Rough figures, taken from calculations and perturbed at random

We ran approximate HSE06 on C on Si's site next to S on C's site in 4H-SiC (remark: C_Si–S_C(+2) can rearrange into a lower defect; C_Si–S_C can rearrange into a lower defect) and found that its +2/+1 level below the conduction band minimum is 1.83 eV. We ran approximate HSE06 on a Sn_Si substitution paired with a Co interstitial in diamond cubic Si (Fd-3m) and found that its binding energy of the neutral pair is -0.32 eV. When the N_Se-V_Zn complex in zinc-blende ZnSe (F-43m) is calculated with approximate HSE06 (remark: N_Se–v_Zn can rearrange into a lower defect), the energy gain upon N_Se(-1) + v_Zn(-2) → N_Se–v_Zn(-3) is -1.59 eV. We ran approximate HSE06 on the 0 state of Ni interstitial in GaN (wurtzite) and found that its long-range migration barrier (within the (0 0 1) plane) is 1.13 eV. When N on O's site next to N on O's site in hexagonal La2O3 is calculated with approximate HSE06 (remark: N_O–N_O(+4) may not be converged; the host may rearrange around N_O(+2); a level of N_O–N_O may be missing), the binding energy of the +4 complex is 3.79 eV. We ran approximate HSE06 on Si at a site normally held by Al with Si occupying one Al site as its nearest neighbour in w-AlN and found that its reaction energy gain for Si_Al(+1) + Si_Al(+1) → Si_Al–Si_Al(+2) is -0.5 eV. We ran approximate HSE06 on a Si atom occupying a B site next to Si substituting for B in hexagonal BN and found that its complex binding energy, Si_B(0) + Si_B(+1) → Si_B–Si_B(+1) is 0.33 eV. When a H atom at an interstitial site beside substitutional S on the O sublattice in monoclinic HfO2 (P21/c) is calculated with approximate HSE06 (remark: a level of S_O–H_i may be missing), the neutral binding energy is 0.35 eV. When the nearest-neighbour pair of one Ga atom in place of a host Mg atom and a single Li atom replacing Mg in rock-salt MgO is calculated with approximate HSE06, the binding energy (positive if they attract) (Fermi level at the valence band's top) is 0.3 eV. When an extra H atom between lattice sites paired with an extra H atom between lattice sites at nearest-neighbour distance in zinc-blende InP (F-43m) is calculated with approximate HSE06, the equilibrium binding energy at the valence band's top is 0.07 eV. We ran approximate HSE06 on a vacancy on the Zr sublattice in the first coordination shell of substitutional Si on the Hf site in HfZrO4 (Pc) (an ordered alloy) (remark: Si_Hf–v_Zr(0) can rearrange into a lower defect; the host may rearrange around Si_Hf–v_Zr(0); Si_Hf–v_Zr can rearrange into a lower defect; v_Zr(0) can rearrange into a lower defect; the host may rearrange around v_Zr(0); v_Zr can rearrange into a lower defect) and found that its binding energy, neutral complex from neutral partners is 0.88 eV. When a zinc atom occupying an aluminum site beside a Zn_Al substitution in sapphire (Al2O3) is calculated with approximate HSE06, the defect-pair binding energy for Zn_Al(0) + Zn_Al(+1) → Zn_Al–Zn_Al(+1) is 0.55 eV. When Zn on Ga's site next to a vacancy of Ga in CuAu-type InGaAs2 (an ordered alloy) is calculated with approximate HSE06 (remark: Zn_Ga–v_Ga(-1) can rearrange into a lower defect; Zn_Ga–v_Ga(-2) is lower with its parts further apart; the host may rearrange around Zn_Ga–v_Ga(-2); Zn_Ga–v_Ga can rearrange into a lower defect), the -1/-2 level relative to the VBM is 0.6 eV. When F occupying one O site in the first coordination shell of a single N atom replacing O in alpha-quartz GeO2 is calculated with approximate HSE06 (remark: F_O–N_O(0) has rearranged away from the named sites), the energy released by the reaction F_O(+1) + N_O(-1) → F_O–N_O(0) is 2.31 eV. We ran approximate r2SCAN on interstitially diffusing B in the -1 charge state in orthorhombic Si2N2O and found that its activation energy for migration (within the (0 0 1) plane) is 3.05 eV. When Ga at a Zn site paired with Sn replacing an In atom in crystalline InGaZnO4, with Ga and Zn ordered in rows is calculated with approximate HSE06, the neutral binding energy is -0.3 eV. We ran approximate HSE06 on the F_S-F_S pair in 2H-MoS2 (P63/mmc) and found that its fixed-charge binding energy (q = -1) is 0.17 eV. When Cl at a Se site in bulk 2H-WSe2 is calculated with approximate HSE06 (remark: at or just beyond a band edge in HSE06), the position of the 0/-1 level above the VBM is 1.37 eV. When Mg on Zr's site next to Nb on Zr's site in monoclinic ZrO2 is calculated with approximate HSE06, the binding energy of the neutral pair is 3.01 eV. We ran approximate HSE06 on substitutional Sn on the Si site with Al at a site normally held by Si as its nearest neighbour in α-quartz SiO2 and found that its transition level above valence band (0/-1) is 1.25 eV. When a single N vacancy paired with the C_N substitutional defect at nearest-neighbour distance in beta-Si3N4 is calculated with approximate HSE06, the transition level above valence band (-1/-2) is 4.11 eV. When a nearest-neighbor pair of a H_i interstitial and Na replacing a Sr atom in antiferrodistortive SrTiO3 is calculated with approximate HSE06 (remark: sensitive to the host's soft mode; the perfect host can distort, which the reference lacks), the binding energy evaluated at the host's own trapped hole's level is 0.34 eV. When Be on C's site next to Be on C's site in C (Fd-3m) is calculated with approximate HSE06, the binding energy associated with Be_C(0) + Be_C(+1) → Be_C–Be_C(+1) is 2.61 eV. When a single S atom replacing O immediately neighbouring an interstitial O atom in monoclinic Ga2O3 is calculated with approximate HSE06 (remark: S_O–O_i(+4) can rearrange into a lower defect; S_O–O_i(+4) may not be converged; the host may rearrange around S_O–O_i(+4); S_O(+4) may not be converged; the host may rearrange around S_O(+4)), the stabilization energy of the pair in S_O(+4) + O_i(0) → S_O–O_i(+4) is 1.34 eV. When diffusing Pt interstitials in the +2 charge state in TiO2 (anatase) is calculated with approximate r2SCAN, the migration energy (in all three dimensions) is 1.77 eV. When interstitially diffusing C [-2] in YOF (rhombohedral) is calculated with approximate r2SCAN (remark: At the highest saddle the closed shell isn't the lowest electronic state), the energy barrier for diffusion (excluding formation) (within the (0 0 1) plane) is 1.96 eV. When the N_O-V_O pair in rhombohedral LaAlO3 (R-3c) is calculated with approximate HSE06, the pair binding energy (N_O(-1) + v_O(+2) → N_O–v_O(+1)) is 0.72 eV. We ran approximate r2SCAN on mobile interstitial S carrying total charge -2 in Sc2O3 (bixbyite) (remark: In r2SCAN a form with the displaced host atom further from the guest, or the host further rearranged, lies up to 1.1 eV below the lowest compact form) and found that its rate-limiting migration barrier (in all three dimensions) is 1.49 eV. When Ge occupying one In site directly beside Mo occupying one In site in cubic In2O3 is calculated with approximate HSE06, the (+4/+3) level measured from the valence band maximum is 1.55 eV. We ran approximate r2SCAN on hydrogen migration by the interstitial mechanism in CaF2 (Fm-3m) (fluorite-type, charge +1) and found that its migration barrier (in all three dimensions) is 0.45 eV. We ran approximate HSE06 on a nearest-neighbor pair of nitrogen at an oxygen site and substitutional fluorine on the oxygen sublattice in hafnon (HfSiO4) and found that its +1/0 level, VBM-referenced is 1.84 eV. We ran approximate HSE06 on the In_Cd-P_Te pair in zinc-blende CdTe (F-43m) and found that its binding energy in the neutral charge state is 2.3 eV.